amorphous Pt81Ti19 oxide by ML-r2SCAN+rVV10 (remark: a learned potential made the glass) => formation energy -1.54 eV/atom